Predictions of a model fitted to DFT for real and hypothetical materials (not first-principles results):

ML-HSE06 with spin–orbit coupling run on Al₀.₆₈₇₅Ga₀.₃₁₂₅N/In₀.₃₇₅Al₀.₁₈₇₅Ga₀.₄₃₇₅N heterojunction, pseudomorphic on Al₀.₂₅Ga₀.₇₅N(0001) (remark: this method failed a lab check) finished: conduction band offset (In₀.₃₇₅Al₀.₁₈₇₅Ga₀.₄₃₇₅N relative to Al₀.₆₈₇₅Ga₀.₃₁₂₅N) = -1.6 eV
ML-HSE06 with spin–orbit coupling run on InAs/Al₀.₃₇₅Ga₀.₆₂₅Sb heterojunction, pseudomorphic on Zn₀.₆₂₅Cd₀.₃₇₅Se(001) (remark: this method failed a lab check) finished: conduction band offset (Al₀.₃₇₅Ga₀.₆₂₅Sb relative to InAs) = 1.0 eV
ML-HSE06 with spin–orbit coupling run on InP/CdS₀.₆₂₅Se₀.₃₇₅ heterojunction, pseudomorphic on CdS₀.₆₂₅Se₀.₃₇₅(001) (remark: this method failed a lab check) finished: conduction band offset (CdS₀.₆₂₅Se₀.₃₇₅ relative to InP) = -0.2 eV
ML-HSE06 with spin–orbit coupling run on Zn₀.₃₇₅Cd₀.₆₂₅S₀.₆₈₇₅Te₀.₃₁₂₅/CdS₀.₆₂₅Se₀.₃₇₅ heterojunction, pseudomorphic on AlAs(001) (remark: this method failed a lab check) finished: conduction band offset (CdS₀.₆₂₅Se₀.₃₇₅ relative to Zn₀.₃₇₅Cd₀.₆₂₅S₀.₆₈₇₅Te₀.₃₁₂₅) = -0.4 eV
ML-HSE06 with spin–orbit coupling run on AlAs₀.₁₈₇₅P₀.₈₁₂₅/In₀.₁₂₅Ga₀.₈₇₅P heterojunction, pseudomorphic on GaAs(001) (remark: this method failed a lab check) finished: conduction band offset (In₀.₁₂₅Ga₀.₈₇₅P relative to AlAs₀.₁₈₇₅P₀.₈₁₂₅) = 0.4 eV
ML-HSE06 with spin–orbit coupling run on Hg₀.₃₇₅Cd₀.₆₂₅S/Hg₀.₃₇₅Mg₀.₆₂₅S₀.₆₂₅Se₀.₃₇₅ heterojunction, pseudomorphic on InP(001) (remark: this method failed a lab check) finished: conduction band offset (Hg₀.₃₇₅Mg₀.₆₂₅S₀.₆₂₅Se₀.₃₇₅ relative to Hg₀.₃₇₅Cd₀.₆₂₅S) = 0.6 eV
ML-HSE06 with spin–orbit coupling run on In₀.₃₁₂₅Ga₀.₆₈₇₅N/Al₀.₈₇₅Ga₀.₁₂₅N heterojunction, pseudomorphic on Al₀.₅Ga₀.₅N(0001) (remark: this method failed a lab check) finished: conduction band offset (Al₀.₈₇₅Ga₀.₁₂₅N relative to In₀.₃₁₂₅Ga₀.₆₈₇₅N) = 1.7 eV
ML-HSE06 with spin–orbit coupling run on InP/In₀.₇₅Al₀.₂₅As₀.₇₅P₀.₂₅ heterojunction, pseudomorphic on InP(110) (remark: this method failed a lab check) finished: conduction band offset (In₀.₇₅Al₀.₂₅As₀.₇₅P₀.₂₅ relative to InP) = 0.0 eV